Crystal  Symmetry  System  Method  Remark  Formation energy (charge -1, Fermi level at VBM) [eV]
Cu2K4STe2  I-42m  S-on-Te antisite (S_Te), under the most favorable growth conditions for the defect  ML-r2SCAN with HSE06 band edges  further charges may be stable  2.8
Al5As3S3  Pmm2  C on As's site, in the growth that favours it most  ML-r2SCAN with HSE06 band edges  further charges may be stable  2.3
MgCd7Te8  F-43m  F on Te's site, in the growth that favours it most  ML-r2SCAN+rVV10 with HSE06 band edges  further charges may be stable  3.7
ordered Mg0.25Zn0.75S  P-43m  Al on the Mg site (Al_Mg), under the most favorable growth conditions for the defect  ML-r2SCAN with HSE06 band edges  further charges may be stable  5.2
Cl4NaOTa  C2  Eu on the Na site (Eu_Na), under the most favorable growth conditions for the defect  ML-r2SCAN with HSE06 band edges  further charges may be stable  5.0
orthorhombic antiperovskite Ca3OSi  Pnma  In on the Si site (In_Si), under the most favorable growth conditions for the defect  ML-r2SCAN with HSE06 band edges  further charges may be stable  0.9
dicalcium silicate  P21/c  Nb on the Si site (Nb_Si), under the most favorable growth conditions for the defect  ML-r2SCAN with HSE06 band edges  further charges may be stable  7.3
scandium oxysulfide  P63/mmc  Co on the Sc site (Co_Sc), under the most favorable growth conditions for the defect  ML-r2SCAN with HSE06 band edges  further charges may be stable  3.0